Predictions of a model fitted to DFT for real and hypothetical materials (not simulated directly).

When β-Al0.75Ga1.25O3/β-Al1.25In0.25Ga0.5O3 on β-AlGaO3(001) is calculated with an ML model of a dielectric-dependent hybrid + SOC (remark: this method failed a lab check), the hole barrier from the first layer into the second is 0.10 eV. When Rb₄Sn₉ (#11) is calculated with ML-r2SCAN, the hole mass is 0.90 m_e. When the junction between In₀.₁₂₅Al₀.₄₃₇₅Ga₀.₄₃₇₅As and Al₀.₅In₀.₅P, strained to In₀.₂₅Al₀.₇₅As (001) is calculated with ML-HSE06 + SOC (remark: this method failed a lab check), the hole barrier from the first layer into the second is 0.48 eV. When amorphous 85.2Ga₂O₃-14.8GeO₂ (mol%) is calculated with ML-r2SCAN (remark: a learned potential made the glass), the static dielectric constant is 11.0. We ran ML-r²SCAN+rVV10 on Zn3TaTe8 (C2/m) and found that its formation energy is -0.24 eV/atom. We ran ML-HSE06+D3 on Sb2S3 (Pccn) and found that its estimated band gap is 1.74 eV. We ran ML-DD-RSH-CAM on a Ni dopant on a Li site (NiLi) in beta-NaFeO2-type LiInSe₂ (remark: further charges may be stable) and found that its transition level above valence band (+1/0) is 2.56 eV. When a neutral Si vacancy (VSi) in Y₃Ge₂Si₃ (#190) (Si-rich limit) is calculated with ML-r2SCAN, the formation energy is 0.66 eV. We ran ML-r²SCAN+rVV10 on HfMoO₅ (#2) and found that its formation energy is -2.81 eV/atom. When CaO₂(001) (I4/mmm)/TiSi₂(010) (Fddd) is calculated with ML-r²SCAN+rVV10 (remark: this method failed a lab check), the work of separation is 5.40 J/m². When K₂BiIO₆ (#225) is calculated with ML-r2SCAN, the electronic permittivity is 4.55. We ran ML-r²SCAN+rVV10 on KScGeS3 (P21/m) and found that its hole mass is 0.99 m_e.